Surrogate-model predictions

monoclinic HfO2 (space group P21/c), F on O's site next to interstitial Mn
functional: estimated HSE
remark: shallow levels aren't counted
transition level above valence band (0/-1): 5.37 eV

zinc monoxide (ZnO), iron-on-zinc substitution paired with a lithium-on-zinc substitution (Fe_Zn–Li_Zn)
functional: surrogate HSE
remark: shallow levels aren't counted
transition level above valence band (0/-1): 2.35 eV

quartz (silicon(IV) oxide) (space group P3₂21, no. 154), niobium-on-silicon substitution paired with a tin-on-silicon substitution (Nb_Si–Sn_Si)
functional: surrogate HSE
remark: shallow levels aren't counted
transition level above valence band (+1/0): 4.39 eV

α-aluminum(III) oxide (space group R3̄c, no. 167), zinc-on-aluminum substitution paired with an oxygen self-interstitial (Zn_Al–Oᵢ)
functional: ML-HSE
remark: shallow levels aren't counted
transition level above valence band (0/-1): 1.93 eV

4H-SiC (space group P63mc), Be on Si's site next to vanadium (V, which isn't a vacancy) on Si's site
functional: ML-HSE
remark: shallow levels aren't counted
transition level above valence band (-1/-2): 1.96 eV